{"compound": "Bi2SiS5", "space_group": "P2_1, #4", "method": "ML-r2SCAN+rVV10", "vibrational free energy at 600 K [meV/atom]": -149}
{"compound": "Mn2PtP", "space_group": "Imm2", "method": "ML-DFT (r2SCAN)", "vibrational free energy at 600 K [meV/atom]": -144}
{"compound": "RhAsSe", "space_group": "P2_13, #198", "method": "ML-DFT (r2SCAN)", "vibrational free energy at 600 K [meV/atom]": -118}
{"compound": "CdCrO4", "space_group": "I41/amd", "method": "ML-DFT (r2SCAN)", "vibrational free energy at 600 K [meV/atom]": -58}
{"compound": "Cs2NaCrF6", "space_group": "P6_3, #173", "method": "ML-r2SCAN+U", "vibrational free energy at 600 K [meV/atom]": -129}
{"compound": "MnIn4PtS8", "space_group": "R3m, #160", "method": "ML-DFT (r2SCAN)", "vibrational free energy at 600 K [meV/atom]": -148}
{"compound": "LiCo2SnP2WO13", "space_group": "P-1, #2", "method": "ML-r2SCAN+U", "vibrational free energy at 600 K [meV/atom]": -20}
{"compound": "LuF3", "space_group": "Pm-3m", "method": "ML-DFT (r2SCAN)", "vibrational free energy at 600 K [meV/atom]": -134}